Properties predicted by machine learning for known or invented materials (not calculations).

1. LaPtCd2 (space group Cmcm, #63), neutral vacancy on the cadmium sublattice, cadmium chemical potential at its upper limit: ML-r²SCAN ΔE_f 1.27 eV